ML-r2SCAN+rVV10 shifted to the HSE06 gap gives GaAsP (space group No. 4) a real refractive index (589 nm) of 3.70. ML-r2SCAN shifted to the HSE06 gap gives BiInGa2S6 (space group No. 15) a real refractive index (589 nm) of 3.01. ML-r2SCAN shifted to the HSE06 gap predicts that ZnIn2SiO6 (space group No. 146) has a real refractive index (589 nm) of 1.97. ML-r2SCAN shifted to the HSE06 gap gives NdTmSe3 (space group No. 11) a real refractive index (589 nm) of 3.04. ML-r2SCAN shifted to the HSE06 gap predicts that K4Ba8SbAs3O4 (space group No. 1) has a real refractive index (589 nm) of 2.97. ML-r2SCAN shifted to the HSE06 gap predicts that Rb2KAl3F12 (space group No. 166) has a real refractive index (589 nm) of 1.38. ML-r2SCAN+rVV10 shifted to the HSE06 gap predicts that BaZnSbBr (space group No. 166) has a real refractive index (589 nm) of 3.26. ML-r2SCAN shifted to the HSE06 gap gives Hf6Zr4SnO21 (space group No. 2) a real refractive index (589 nm) of 2.23.